{"formula": "Ba5Na20I12Br18", "sg": "Cmcm, no. 63", "xc": "ML-r²SCAN+rVV10", "estimated band-gap deformation potential dE_g/d ln V [eV]": -0.3}
{"formula": "NiCoIr2O6", "sg": "R3, no. 146", "xc": "ML-r²SCAN+U", "magnetization [T]": 0.28}
{"formula": "WPt2Ge3", "sg": "Pmc2_1, no. 26", "xc": "ML-DFT (r2SCAN)", "mean imaginary dielectric constant ε₂ due to interband transitions at wavelengths of 800 to 2500 nm": 21}
{"formula": "La2PdGe3", "sg": "Pmm2, no. 25", "xc": "ML-DFT (r2SCAN)", "imaginary dielectric function ε_2 (interband only) at 2 eV": 18}
{"formula": "La2GeBi4", "sg": "P-4m2, no. 115", "xc": "ML-r²SCAN+rVV10", "hyperbolic bandwidth [eV]": 0.05}
{"formula": "LiYTeS", "sg": "Cm, no. 8", "xc": "ML-hybrid DFT (HSE06)", "estimated smallest direct gap [eV]": 2.3}
{"formula": "YMn6In6", "sg": "C2/c, no. 15", "xc": "ML-DFT (r2SCAN)", "R_min at the reflectivity dip [%]": 51}
{"formula": "calcium silicon nitride", "sg": "Pna2_1, no. 33", "xc": "ML-DFT (r2SCAN)", "lattice vibrational free energy at 600 K [meV/atom]": 2}
{"formula": "Hf3ZrMo6O26", "sg": "Cc, no. 9", "xc": "ML-DFT (r2SCAN)", "effective mass of the electron polaron [mₑ]": 5}
{"formula": "PbCdBr4", "sg": "I4_1/a, no. 88", "xc": "ML-hybrid DFT (HSE06)", "n_max − n_min": 0.04}
{"formula": "K3Cs(SeO4)2", "sg": "P-3m1, no. 164", "xc": "ML-DFT (r2SCAN)", "effective mass of the electron polaron [mₑ]": 1.7}
{"formula": "Sc3Cu6Sn5", "sg": "P-3m1", "xc": "ML-DFT (r2SCAN)", "intensity reflection coefficient at 450 nm [%]": 51}